Estimated by a model fitted to DFT

ML-predicted HSE06 gives the K interstitial adjacent to the Ga_B substitutional defect in BN (F-43m) (remark: shallow levels aren't counted) a transition level above valence band (0/-1) of 5.62 eV.
estimated HSE06 predicts that a complex of an extra Li atom between lattice sites and interstitial H at nearest-neighbour separation in monoclinic HfO2 (remark: shallow levels aren't counted) has a transition level for +2/0 relative to the VBM of 3.71 eV.
estimated HSE06 gives substitutional Ba on the C site with H at an interstitial site as its nearest neighbour in 3C-SiC (F-43m) (remark: shallow levels aren't counted) a transition level above valence band (+2/+1) of 0.4 eV.
estimated HSE06 gives In on the Si site paired with substitutional Zn on the Si sublattice in silicon (remark: shallow levels aren't counted) a location of ε(+1/0) above the valence band edge of 0.01 eV.
estimated HSE06 gives a Cl atom occupying an O site paired with an extra, interstitial Be atom in θ-Al2O3 (remark: shallow levels aren't counted) a ε(+1/-1) referenced to the valence band edge of 6.23 eV.
surrogate HSE06 gives the La_Ge-S_O complex in quartz-type GeO2 (remark: shallow levels aren't counted) a transition level above valence band (+3/+1) of 1.44 eV.
surrogate HSE06 predicts that a nearest-neighbor pair of Ga at a C site and Au replacing a C atom in diamond (remark: shallow levels aren't counted) has a -1/-2 level, VBM-referenced of 3.43 eV.
surrogate HSE06 predicts that the nearest-neighbour configuration of the Li_Ca substitutional defect and the Ga-on-F substitution in CaF2 (Fm-3m) (remark: shallow levels aren't counted) has an energy of the +1/-1 transition above the valence band top of 5.35 eV.